| crystal | method | remark | energy of formation ΔEf [eV/atom] |
|---|---|---|---|
| Se59B32Zr9 glass | ML-r2SCAN+rVV10 | a learned potential made the glass | -0.5 |
| Bi2O3–MgO glass (60 mol% Bi2O3, 40 mol% MgO) | ML-r2SCAN+rVV10 | a learned potential made the glass | -1.6 |
| amorphous Ba88Al12 oxide | ML-r2SCAN+rVV10 | a learned potential made the glass | -2.9 |
| TiO2-SiO2-ZrO2 glass (molar ratio 81:12:7) | ML-r2SCAN+rVV10 | a learned potential made the glass | -3.3 |
| glassy Co54P21B13Ni12 | ML-DFT (r2SCAN) | a learned potential made the glass | -0.2 |
| amorphous Ge20As20In17Se43 | ML-r2SCAN+rVV10 | a learned potential made the glass | -0.2 |
| glassy Fe50W38P12 | ML-DFT (r2SCAN) | a learned potential made the glass | 0.2 |
| Si0.66Ca0.34O1.05N0.41 glass | ML-r2SCAN+rVV10 | a learned potential made the glass | -2.6 |